A fitted model's guesses for real and hypothetical materials (not calculations).

a-Se59As20Ge14P7 by ML-r2SCAN (remark: a learned potential made the glass) => zero-frequency dielectric constant 9.7
monolayer PtSe2 on CoSi2(111) by ML-r²SCAN+rVV10 with HSE06 band edges (remark: this method failed a lab check) => Schottky barrier Φn 0.89 eV
Pt6Sc8Mg4Y5La10(10-10) slab [No. 156] by ML-r2SCAN => workfunction 2.91 eV
Ta6S19Si2 [No. 176] by ML-r²SCAN+rVV10 => hole eff. mass 2.27 m₀